{"formula": "ML WS2/Ag(110)", "xc": "ML-r²SCAN+rVV10", "work of separation without relaxation [J m⁻²]": 0.7}
{"formula": "ML Bi2Te3/Tl(0001)", "xc": "ML-r²SCAN+rVV10", "work of separation without relaxation [J m⁻²]": 0.5}
{"formula": "ML PdSe2/Ga(010)", "xc": "ML-r²SCAN+rVV10", "work of separation without relaxation [J m⁻²]": 2.4}
{"formula": "ML WSSe (S side down)/Al(110)", "xc": "ML-r²SCAN+rVV10", "work of separation without relaxation [J m⁻²]": 0.6}